# Output of a DFT surrogate for known or invented materials

[ML-hybrid DFT (HSE06)] Nd3SbO7 (Cmcm): electronic permittivity = 3.93
[ML-hybrid DFT (HSE06)] La6V4Ga2O21 (P1): electronic permittivity = 4.82